These calculated values have been blurred a little, so none is exact

We ran approximate HSE on the C–P complex (C_Si–P_Si) in β-silicon nitride and found that its (0/−) CTL above the VBM is 3.44 eV. When the vacancy–H complex (Va_Ge–H_i) in zincblende Si0.5Ge0.5 (ordered arrangement of the alloy atoms) is calculated with approximate HSE (remark: v_Ge–H_i(-2) can rearrange into a lower defect; v_Ge–H_i(-3) can rearrange into a lower defect; at or just beyond a band edge in HSE06), the (2−/3−) CTL above the VBM is 1.45 eV. When the C–Y complex (C_O–Y_Al) in sapphire (aluminium oxide) is calculated with approximate HSE (remark: C_O–Y_Al(-2) has rearranged away from the named sites), the (−/2−) CTL above the VBM is 5.21 eV. We ran approximate HSE on La on Hf's site next to Y on Zr's site in HfZrO4 (space group Pc) (an ordered alloy) and found that its (0/2−) CTL above the VBM is 0.73 eV. When a vacant In site (Va_In) in IGZO (InGaZnO4) (space group P2/m) (ordered arrangement of the alloy atoms) is calculated with approximate HSE (remark: the host may rearrange around v_In(0)), the (0/2−) CTL above the VBM is 0.47 eV. When substitutional Si on the La site (Si_La) in hexagonal lanthanum(III) oxide (space group P-3m1) is calculated with approximate HSE, the (+/−) CTL above the VBM is 4.48 eV. We ran approximate HSE on a vacancy of Si next to interstitial Li in alpha-quartz SiO2 (space group P3221) (remark: the host may rearrange around v_Si–Li_i(-1)) and found that its (−/2−) CTL above the VBM is 4.04 eV. When the Nb–vacancy complex (Nb_Ti–Va_Ti) in tetragonal strontium titanium oxide (space group I4/mcm) is calculated with approximate HSE (remark: sensitive to the host's soft mode; the perfect host can distort, which the reference lacks; the host may rearrange around Nb_Ti–v_Ti(+1); Nb_Ti–v_Ti can rearrange into a lower defect), the (+/3−) CTL above the VBM is 1.14 eV. We ran approximate HSE on Ge on Al's site next to interstitial H in wurtzite AlN (space group P63mc) and found that its (0/2−) CTL above the VBM is 4.83 eV. When the Si–Si complex (Si_In–Si_In) in bixbyite indium sesquioxide is calculated with approximate HSE, the (3+/2+) CTL above the VBM is -0.3 eV. We ran approximate HSE on the Sn–vacancy complex (Sn_Hf–Va_Hf) in monoclinic hafnium dioxide (space group P2_1/c) (remark: Sn_Hf–v_Hf(-4) may not be converged; some electrons of Sn_Hf–v_Hf(-6) may be the host's own; Sn_Hf–v_Hf(-6) may not be converged; Sn_Hf–v_Hf can rearrange into a lower defect; the host may rearrange around Sn_Hf–v_Hf(-6)) and found that its (4−/6−) CTL above the VBM is 4.82 eV. We ran approximate HSE on Si on C's site next to interstitial C in C (space group Fd-3m) and found that its (+/0) CTL above the VBM is 0.53 eV. When the Ti–H complex (Ti_Si–H_i) in 4H-silicon carbide is calculated with approximate HSE, the (+/−) CTL above the VBM is 1.84 eV. When the C–Zr complex (C_O–Zr_Ga) in β-gallia is calculated with approximate HSE (remark: C_O–Zr_Ga(+4) has rearranged away from the named sites; C_O–Zr_Ga(+4) may not be converged), the (4+/+) CTL above the VBM is 2.65 eV. We ran approximate HSE on the Fe–Mg complex (Fe_Ga–Mg_Ga) in wurtzite gallium(III) nitride (space group P6_3mc) and found that its (0/−) CTL above the VBM is -0.01 eV. We ran approximate HSE on the La–Na complex (La_Ca–Na_Ca) in calcium fluoride (CaF2) (space group Fm-3m) and found that its (0/−) CTL above the VBM is 8.86 eV. When the O–H complex (O_N–H_i) in h-boron nitride is calculated with approximate HSE (remark: O_N–H_i(+2) is lower with its parts further apart), the (2+/+) CTL above the VBM is -0.26 eV. We ran approximate HSE on a vacant In site (Va_In) in zincblende indium(III) phosphide (space group F-43m) (remark: v_In can rearrange into a lower defect) and found that its (−/2−) CTL above the VBM is 0.32 eV. When the Pt–Li complex (Pt_Si–Li_i) in diamond cubic silicon is calculated with approximate HSE, the (0/−) CTL above the VBM is 0.71 eV. We ran approximate HSE on the F–W complex (F_S–W_Mo) in molybdenite (molybdenum(IV) sulfide) (space group P6_3/mmc) and found that its (+/0) CTL above the VBM is 0.39 eV. We ran approximate HSE on the Al–Hf complex (Al_Zr–Hf_Zr) in monoclinic zirconium oxide and found that its (0/−) CTL above the VBM is 0.44 eV.